Pm₂Sc₄Al₆IrRh₂Au (space group No. 123) was studied in ML-r2SCAN meta-GGA, where its hyperbolic bandwidth equals 0.00 eV.